According to ML-r²SCAN, CaGa2Br6 (space group Cm) has a D$_{calc}$ of 3.50 g/cc.
At the ML-HSE06 level, monoclinic AlGa$_2$Nb$_3$O$_{12}$ (space group Cm) shows a D$_{calc}$ of 5.04 g/cc.